{"formula": "RbCrV2O7", "sg": "P2/c", "xc": "ML-HSE", "high-frequency dielectric constant": 4.2}
{"formula": "MgZn2CdSe4", "sg": "#9", "xc": "ML-r²SCAN", "optical dielectric constant calculated with r2SCAN": 5.7}
{"formula": "Ca3Dy2O5Cl2", "sg": "I4/mmm", "xc": "ML-HSE", "high-frequency dielectric constant": 3.3}
{"formula": "K2RbNdSm2O6", "sg": "#162", "xc": "ML-r²SCAN", "optical dielectric constant calculated with r2SCAN": 3.5}
{"formula": "LiBe6Tl3S8", "sg": "#72", "xc": "ML-r²SCAN", "optical dielectric constant calculated with r2SCAN": 5.9}
{"formula": "MgCdZn2Te4", "sg": "I-42m", "xc": "ML-HSEsol", "high-frequency dielectric constant": 6.7}
{"formula": "InO(OH)", "sg": "#62", "xc": "ML-r²SCAN", "optical dielectric constant calculated with r2SCAN": 3.7}
{"formula": "Be8Zn3GeTe12", "sg": "#1", "xc": "ML-r²SCAN", "optical dielectric constant calculated with r2SCAN": 8}
{"formula": "CaGa3Te3I7", "sg": "#6", "xc": "ML-r²SCAN", "optical dielectric constant calculated with r2SCAN": 5.1}
{"formula": "Lu(SeO3)I", "sg": "Pnma", "xc": "ML-r²SCAN", "high-frequency dielectric constant": 3.7}
{"formula": "Y4Ti4Bi2TeSe5O14", "sg": "#9", "xc": "ML-r2SCAN and r2SCAN+rVV10", "high-frequency dielectric constant": 7.4}
{"formula": "Sr4Dy2CoMoO12", "sg": "#2", "xc": "ML-HSE06, on the structure from r2SCAN+U", "high-frequency dielectric constant": 4.8}